{"compound": "MgBaO2", "space_group": "Pnma", "method": "ML-r2SCAN", "effective mass of electrons [m_e]": 0.57}
{"compound": "(Al2O3)0.242(HfO2)0.447(SiO2)0.311 glass", "method": "ML-r2SCAN+rVV10", "remark": "a learned potential made the glass", "mass density (ρ) [g/cm³]": 5.42}
{"compound": "ZnSrSb2 (411) surface", "space_group": "I4/mmm", "method": "ML-r2SCAN", "WF [eV]": 3.66}
{"compound": "Ba2GeSe", "space_group": "Cmcm", "system": "interchange of one Ge atom and one Se atom, charge: 0", "method": "ML-r2SCAN+rVV10", "energy required to interchange two atoms on nearby lattice sites [eV]": 2.00}
{"compound": "Nb6O", "space_group": "P-1", "system": "(001) surface", "method": "ML-r2SCAN", "WF [eV]": 4.29}
{"compound": "YMg(111) (Pm-3m) on PbTiO3(100) (Pm-3m)", "method": "ML-r2SCAN+rVV10 with HSE06 band edges", "remark": "this method failed a lab check", "n-type barrier height [eV]": 0.08}
{"compound": "Sr2CdF6", "space_group": "I4/mmm", "method": "ML-r2SCAN", "hole eff. mass [m_e]": 3.4}
{"compound": "LaBaB12", "space_group": "P4/mmm", "method": "ML-r2SCAN", "predicted electronic band gap [eV]": 0.00}
{"compound": "Ti2AgNdO6", "space_group": "Pmc21", "method": "ML-r2SCAN", "remark": "4f levels left out", "predicted electronic band gap [eV]": 2.43}
{"compound": "Al0.625Ga0.375As0.625P0.375/Ge heterojunction, strained to InP (001)", "method": "ML-HSE06+SOC", "remark": "this method failed a lab check", "ΔEv (Al0.625Ga0.375As0.625P0.375 relative to Ge) [eV]": -0.94}
{"compound": "KFeO2", "space_group": "R-3m", "system": "(01-12) surface, from the bulk band edges", "method": "ML-r2SCAN", "ionization potential [eV]": 3.67}
{"compound": "1L-MoS2 on a Tl(10-10) electrode", "method": "ML-r2SCAN+rVV10 with HSE06 band edges", "remark": "this method failed a lab check", "n-type barrier height [eV]": 0.24}
{"compound": "PdO2", "space_group": "P-3m1", "method": "ML-r2SCAN+rVV10", "effective mass of electrons [m_e]": 0.85}
{"compound": "rock salt-structured ScN(001) covered by W(110)", "method": "ML-r2SCAN+rVV10 with HSE06 band edges", "n-type barrier height [eV]": -0.32}
{"compound": "TaGaO4", "space_group": "I41md", "method": "ML-r2SCAN+U and HSE06", "ε∞": 4.41}
{"compound": "Au2SrTe2", "space_group": "I41/amd", "method": "ML-r2SCAN", "static dielectric constant": 14.1}
{"compound": "ReCu4Ta6Se18O4", "space_group": "P21/c", "method": "ML-r2SCAN+U", "heat of formation [eV/atom]": -0.98}
{"compound": "Hf0.51La0.2Si0.15Al0.14O1.544N0.191 glass", "method": "ML-r2SCAN+rVV10", "remark": "a learned potential made the glass", "elastic modulus [GPa]": 119}
{"compound": "NiHf2Sb", "space_group": "P21/m", "system": "antimony diffusing interstitially, path: the easiest", "method": "ML-r2SCAN on a learned potential's paths", "migration barrier [eV]": 0.93}
{"compound": "BaF2(111) (Fm-3m) on top of BaSnO3(100) (Pm-3m)", "method": "ML-r2SCAN+rVV10 with HSE06 band edges", "ΔEv (BaF2 relative to BaSnO3) [eV]": -2.63}
{"compound": "PrSi2O2", "space_group": "P4/mbm", "method": "ML-r2SCAN", "room-temperature resistivity [uOhm cm]": 34.2}
{"compound": "amorphous La87Zr13 oxynitride with 37% N", "method": "ML-r2SCAN", "remark": "a learned potential made the glass", "low-frequency dielectric constant": 28.2}
{"compound": "Rb2GeBr2F4", "space_group": "I4/mmm", "method": "ML-r2SCAN and HSE06", "static dielectric constant": 5.50}
{"compound": "La2Sr3O", "space_group": "Cmcm", "method": "ML-r2SCAN+rVV10", "compression modulus [GPa]": 19.5}